Predictions of a model fitted to DFT

When the Ba$_{0.5}$Pb$_{0.5}$SnO$_3$/YInO$_3$ interface on BaSnO$_3$(001) is calculated with an ML model of a dielectric-dependent hybrid+SOC (remark: this method failed a lab check), the E$_v$(Ba$_{0.5}$Pb$_{0.5}$SnO$_3$) - E$_v$(YInO$_3$) is -0.10 eV. When Ba2La2Bi2O in I4/mmm is calculated with ML-r²SCAN+rVV10, the bulk modulus is 45.1 GPa.